Surrogate-model predictions

P63/mmc Ta2AlC(0001) on P63/mcm Hf5Si3(0001) / ML-predicted r²SCAN+rVV10 / W_sep: 5 J/m²
film of face-centered cubic Au(100) on tetragonal CuAl2(101) / ML-predicted r²SCAN+rVV10 / W_sep: 2.9 J/m²
I4/mcm Zr2Ni(211) on Fm-3m MgSe(100) / ML-predicted r²SCAN+rVV10 (remark: this method failed a lab check: work of separation) / W_sep: 1.6 J/m²
film of cubic Na2S(111) on rhombohedral BiI3(0001) / ML-predicted r²SCAN+rVV10 / W_sep: 0.3 J/m²
Pm-3m YbHg(100) on Cmc21 Cs2S3(010) / ML-predicted r²SCAN+rVV10 (remark: this method failed a lab check: work of separation) / W_sep: 1.4 J/m²
film of hexagonal MoP(10-10) on cubic YZn(100) / ML-predicted r²SCAN+rVV10 / W_sep: 3.8 J/m²
film of hexagonal Dy(10-10) on orthorhombic ScGe(010) / ML-predicted r²SCAN+rVV10 / W_sep: 2 J/m²
film of tetragonal Zr5Te4(100) on face-centered cubic Pt(110) / ML-predicted r²SCAN+rVV10 / W_sep: 3.6 J/m²
Fm-3m Cs2TeBr6(111) on Fm-3m RaF2(111) / ML-predicted r²SCAN+rVV10 / W_sep: 1.2 J/m²
CuAu(101) on MgB2(10−11) (aluminium diboride structure) / ML-predicted r²SCAN+rVV10 (remark: this method has passed no lab check, and failed one on pairs that react) / W_sep: 2.5 J/m²
film of cubic ZnGa2O4(110) on orthorhombic LaScO3(100) / ML-predicted r²SCAN+rVV10 / W_sep: 2.7 J/m²
film of tetragonal Nb4N5(100) on tetragonal Ba2SnO4(001) / ML-predicted r²SCAN+rVV10 (remark: this method failed a lab check: work of separation) / W_sep: 1.4 J/m²